Estimates from a network trained on simulations for real and hypothetical materials.

crystal; space group; functional; bare plasma frequency ωpl [eV]
Sc₂Cu₂Sn; P4/mbm, No. 127; ML-r²SCAN; 3.80
Zr₂Pd₉Bi; P4/mmm, No. 123; ML-r²SCAN; 2.61